Formula, Symmetry, System, Method, Remark, Transition level above valence band (+1/0) [eV]
rhombohedral YSeF, "R3̄m, No. 166", F_Y, ML-r2SCAN with HSE06 band edges, further charges may be stable, 0.59
rhombohedral Ga₄In₃Te₃As₅, "R3̄c, No. 167", Al_Te, ML-r2SCAN+rVV10 with HSE06 band edges, further charges may be stable, 0.29
orthorhombic SnHgBaS₄, "Fdd2, No. 43", Sn_Hg, ML-r2SCAN+rVV10 with HSE06 band edges, further charges may be stable, 1.41
rhombohedral CuGePS, "R3m, No. 160", Ge_Cu, ML-HSE06, further charges may be stable, 0.59
triclinic W₂CuBiO₈, "P1̄, No. 2", Mg_Cu, ML-r2SCAN with HSE06 band edges, further charges may be stable, 1.79
monoclinic Mn₄Lu₂O₁₁, "C2/c, No. 15", Zr_Lu, ML-HSE06, further charges may be stable, 2.67
hexagonal InSe, "P6₃/mmc, No. 194", Br_Se, ML-r2SCAN+rVV10 with HSE06 band edges, further charges may be stable, 1.17
monoclinic MgGeO₃, "C2/c, No. 15", Ga_Ge, ML-DD-RSH-CAM, further charges may be stable, 1.47
γ-Ca₃P₂O₈, -, H_O, ML-r2SCAN with HSE06 band edges, further charges may be stable, 4.64
ZnTa2O6, Pbcn, F on O's site, ML-r2SCAN with HSE06 band edges, further charges may be stable, 4.40
tetragonal ordered Mg₀.₂Cd₀.₈S, "I4̄m2, No. 119", Cd_S, ML-HSE06, further charges may be stable, 1.99
monoclinic LaSr₂SbO₆, "P2₁/c, No. 14", V_O, ML-DD-RSH-CAM, further charges may be stable, 3.99
C8H12Br2O4, P21/c, F on O's site, ML-HSE06, further charges may be stable, 2.36
hexagonal ordered Ba₁.₅Sr₁.₅SbN, "P6₃/mmc, No. 194", Ca_Sr, ML-r2SCAN+rVV10 with HSE06 band edges, further charges may be stable, 0.01
rhombohedral UCaLi₂Se₄, "R3̄c, No. 167", V_Li, ML-HSE06, further charges may be stable, 0.18
monoclinic ordered Ga₀.₁₂₅Al₀.₈₇₅N, "Cm, No. 8", S_N, ML-HSE06, further charges may be stable, 4.94
Rb2Cd5As4, Cmcm, Cd on Rb's site, ML-HSE06, further charges may be stable, 0.44
orthorhombic ordered AlSi₀.₁₂₅Ge₀.₈₇₅, "Cmme, No. 67", Si_Al, ML-r2SCAN with HSE06 band edges, further charges may be stable, 0.97
orthorhombic UZnO₄, "Cmmm, No. 65", V_O, ML-HSE06, further charges may be stable, 2.84
tetragonal Al₃NiSiN₅, "P4̄2m, No. 111", V_N, ML-HSE06, further charges may be stable, 2.07
rhombohedral MgAgF₃, "R3̄c, No. 167", Sr_Ag, ML-DD-RSH-CAM, further charges may be stable, 6.16
rhombohedral SnZnO₃, "R3c, No. 161", Al_Zn, ML-r2SCAN with HSE06 band edges, further charges may be stable, 3.12
tetragonal LaOF, "P4/nmm, No. 129", Ho_La, ML-HSE06, further charges may be stable; 4f levels left out, 0.68
orthorhombic BeMgS₂, "Pca2₁, No. 29", S_Mg, ML-DD-RSH-CAM, further charges may be stable, 1.46
ZnSe, P42/mbc, Eu on Zn's site, ML-DD-RSH-CAM, further charges may be stable, 0.91
rhombohedral ZrGeO₃, "R3̄, No. 148", Al_Zr, ML-HSE06, further charges may be stable, 0.25
orthorhombic MnCoLiO₄, "Imma, No. 74", Ta_Mn, ML-DD-RSH-CAM, further charges may be stable, 2.94
Ca2ZnSe3, Cc, Zn on Se's site, ML-DD-RSH-CAM, further charges may be stable, 2.60
tetragonal ordered MgTe₀.₅Se₀.₅, "I4̄2d, No. 122", P_Se, ML-r2SCAN+rVV10 with HSE06 band edges, further charges may be stable, 0.53
triclinic TlSbBrF₃, "P1̄, No. 2", V_F, ML-r2SCAN with HSE06 band edges, further charges may be stable, 2.44
orthorhombic ZrCa₂O₄, "Pbam, No. 55", Tm_Ca, ML-r2SCAN with HSE06 band edges, further charges may be stable; 4f levels left out, 5.01
monoclinic MoMgO₄, "P2/c, No. 13", N_O, ML-r2SCAN with HSE06 band edges, further charges may be stable, 1.74